Values estimated by a neural network for materials that may not exist:

ML-DFT-r2SCAN gives triclinic Al1 Co2 Mn2 Rh6 Ti6 (space group P-1) a shear modulus of elasticity of 84 GPa.